Neural-network predictions for known or invented materials (not first-principles results)

Y2TlSi3 in Cmmm, (131) surface
functional: ML-r2SCAN meta-GGA
work function: 3.81 eV